| Compound | Method | Remark | Work of separation [J/m²] |
|---|---|---|---|
| Ir(110)/MgAs4(100) interface | ML-r2SCAN+rVV10 | this method failed a lab check | 3.0 |